ML-r2SCAN+rVV10 gives orthorhombic TaMg₃K₂CsF₁₄ [Pmma] an energy separation between the two highest valence bands of 0.002 eV.
ML-r2SCAN+rVV10 gives cubic TaC(100) on a cubic Au(110) substrate a Φ(TaC) − Φ(Au) of -1.44 eV.